ML-r²SCAN predicts that the HfN/AlSb (001) interface has an interface energy per unit area of 0.90 J m-2. ML-r²SCAN predicts that Sm₃SbS₃ [Pnma, No. 62] has a static dielectric constant of 21.7. ML-r²SCAN predicts that a (010)-oriented surface of ZrAl₂ [Cmmm, No. 65] has a hydrogen adsorption energy calculated with the r²SCAN functional of -0.31 eV. ML-r2SCAN+rVV10 with HSE06 band edges gives a film of Fe₃C (010) on BaSnO₃ (100), lattice match 2 (remark: this method failed a lab check) an n-type barrier height of -0.44 eV. ML-r2SCAN+U predicts that NaCdCoF6 [C2/c] has an estimated E_gap of 2.37 eV. ML-r²SCAN gives a (121)-oriented surface of TiNbSi [Pnma, No. 62] a work function φ of 4.23 eV. ML-HSE06 predicts that Te on Mg's site in Sr6Ca2MgTe9 [P-3m1] (remark: further charges may be stable) has an acceptor level (−/0) above Ev of 1.56 eV. ML-r²SCAN gives Ru2VGa [Pca21] a shear elastic modulus of 114 GPa.